compound & space group & system & method & remark & result \\
\hline
bilayer SnAsS$_{3}$ & - & - & ML-r2SCAN+rVV10 & this method failed a lab check & work of adhesion 0.294 J m⁻² \\
GeSb$_{2}$Te$_{4}$(0001) covered by CaHCl(001) & - & - & ML-r2SCAN+rVV10 with HSE06 band edges & - & valence-band edge of CaHCl above that of GeSb$_{2}$Te$_{4}$ -2.74 eV \\
Cu$_{3}$B$_{9}$As$_{9}$Se$_{2}$S & P1 & - & ML-r2SCAN meta-GGA & - & bulk modulus 115 GPa \\
Ta$_{8}$Sc$_{3}$O$_{16}$ & P1 & - & ML-r2SCAN meta-GGA & - & electron band mass 7.0 m_e \\
ordered In$_{0.75}$Al$_{0.25}$Sb & P$\bar{4}$3m & iron substituting for aluminum & ML-DD-RSH-CAM & further charges may be stable & (0/-1) level relative to the valence band maximum 0.20 eV \\
AgGa & P$\bar{6}$m2 & - & ML-r2SCAN meta-GGA & - & plasma energy 7.89 eV \\
TlOAsS$_{3}$ & Cmce & - & ML-r2SCAN and r2SCAN+rVV10 & - & clamped-ion dielectric permittivity ε(∞) 5.25 \\
Rb$_{2}$PbI$_{4}$ & Pbam & - & ML-r2SCAN+rVV10 & - & hole effective mass 1.47 m_e \\
Zr$_{0.44}$Hf$_{0.26}$Sc$_{0.21}$Ta$_{0.09}$O$_{1.94}$ glass & - & - & ML-r2SCAN+rVV10 & a learned potential made the glass & modulus of elasticity in tension 138 GPa \\
CaSn2O3 & Pnma & - & ML-r2SCAN+rVV10 & - & direction-averaged phonon thermal conductivity of the isotopically pure crystal at 300 K from the Boltzmann transport equation with r2SCAN 5.8 W/(m K) \\
WP$_{2}$/c-BN(110) Schottky junction & - & - & ML-r2SCAN meta-GGA & - & interfacial energy per unit area (γ$_{int}$) 4.08 J m⁻² \\
Rb$_{2}$AgO(NO$_{3}$) & Pmm2 & - & ML-r2SCAN meta-GGA & - & hole effective mass 1.25 m_e \\
TlAt2F & Pnma & - & ML-HSE06+D3 & - & predicted band gap E$_{g}$ 1.41 eV \\
Y$_{3}$BaF$_{7}$ & Cm & - & ML-HSE06 hybrid DFT & - & clamped-ion dielectric permittivity ε(∞) 3.87 \\
Sc$_{12}$Ni$_{3}$P$_{4}$S$_{5}$(100) & Cmcm & - & ML-RPBE & - & DFT (RPBE) adsorption energy for H* -0.69 eV \\
Te in Al at 450 K & - & - & ML-r2SCAN meta-GGA & - & grain-boundary segregation free energy ΔG$_{seg}$ -1.10 eV \\
V2Co2O7 & P321 & - & ML-r2SCAN+U & - & ΔH$_{f}$ -1.93 eV per atom \\
barium orthothiophosphate & P23 & - & ML-r2SCAN+rVV10 & - & hole effective mass 2.55 m_e \\
MnSi$_{2}$AsPdS$_{3}$ & P1 & - & ML-r2SCAN meta-GGA & - & rigidity modulus 35.6 GPa \\
amorphous Ge35Te51Se14 & - & - & ML-r2SCAN+D3 & a learned potential made the glass & formation energy per atom 0.01 eV per atom \\
Nd$_{2}$Cu$_{8}$Sb$_{2}$RuW(110) & F$\bar{4}$3m & - & ML-r2SCAN meta-GGA & - & work function 3.78 eV \\
Hf$_{6}$Ti$_{8}$Ga$_{2}$N$_{5}$ & Cmcm & - & ML-r2SCAN meta-GGA & - & r2SCAN plasma frequency 2.57 eV \\
Mg$_{5}$Cu$_{2}$Pd(112) & P$\bar{4}$m2 & - & ML-RPBE & - & DFT (RPBE) adsorption energy for N* -0.03 eV \\
Y$_{2}$Nb$_{3}$Cl$_{9}$ & C2/m & - & ML-HSE06 hybrid DFT & - & predicted band gap E$_{g}$ 1.75 eV \\